Machine-learning estimates for known or invented materials (not calculations).

With ML-r2SCAN, we obtain for Mo3Si on diamond(001) an areal energy density of the interface of 4.33 J/m^2.

Calculations on CdSe(0001) with an YS overlayer with ML-r2SCAN yield an areal energy density of the interface of -0.83 J/m^2.

With ML-r2SCAN, we obtain for AlGaN$_{2}$(0001) with a NiSi$_{2}$ overlayer an areal energy density of the interface of 1.16 J/m^2.

With ML-r2SCAN, we obtain for ZnO(10$\bar{1}$0) with a CoSi$_{2}$ overlayer an areal energy density of the interface of 0.44 J/m^2.